formula & functional & remark & electron barrier from the first layer into the second [eV] \\
\hline
Zn$_x$Cd$_{1-x}$Se (x = 0.375)/In$_x$Al$_{1-x}$As (x = 0.9375) heterojunction on a (001) InP substrate & ML-HSE06 with spin–orbit coupling & this method failed a lab check & -0.3 \\